Estimated by a model fitted to DFT

surrogate r2SCAN+rVV10 run on Pm-3m LaB6(111) on P-6m2 WC(10-11) finished: work of separation = 3.04 J/m²
surrogate r2SCAN+rVV10 run on tetragonal Mo5Si3(100)/cubic TiC(100) finished: work of separation = 3.05 J/m²